Surrogate-model predictions

Compound  Method  Remark  Result
YSi(001) with a CoPt(001) overlayer  ML-predicted r²SCAN+rVV10  -  work of interfacial separation 3.5 J m-2
P-6m2 LiPd(10-11) on R-3m B6O(0001)  ML-predicted r²SCAN+rVV10  this method failed a lab check: work of separation  work of interfacial separation 3.3 J m-2
KDyS₂(101̄4) with a CuAl₂(101) overlayer  ML-predicted r²SCAN+rVV10  this method failed a lab check: work of separation  work of interfacial separation 0.9 J m-2
Pt3Sn(111) on Si-ended Mo3Si(110) (A15 structure)  ML-predicted r²SCAN+rVV10  this method has passed no lab check, and failed one on pairs that react  work of separation (WoS) 3.3 J m-2
GdAlO₃(110) with an InTe(111) overlayer  ML-predicted r²SCAN+rVV10  this method failed a lab check: work of separation  work of interfacial separation 0.5 J m-2
YNiSb(100) with a Cu(110) overlayer  ML-predicted r²SCAN+rVV10  this method failed a lab check: work of separation  work of interfacial separation 2.4 J m-2
SnSe(010) (Cmcm) with a SiC(110) (F4̄3m) overlayer  ML-predicted r²SCAN+rVV10  -  work of interfacial separation 1.3 J m-2
Zr₃O(112̄3) with a Cs(100) overlayer  ML-predicted r²SCAN+rVV10  -  work of interfacial separation 0.7 J m-2
Pm-3m YMg(111) on Cmce CoGe2(110)  ML-predicted r²SCAN+rVV10  -  work of interfacial separation 2.9 J m-2
Zn₂V₂O₇(110) with a BaMoO₄(101) overlayer  ML-predicted r²SCAN+rVV10  -  work of interfacial separation 0.6 J m-2
BaNiF₆(101̄0) with a NaF(100) overlayer  ML-predicted r²SCAN+rVV10  -  work of interfacial separation 0.3 J m-2
Pm-3m ScAl3(100) on I4/mmm In(101)  ML-predicted r²SCAN+rVV10  -  work of interfacial separation 1.5 J m-2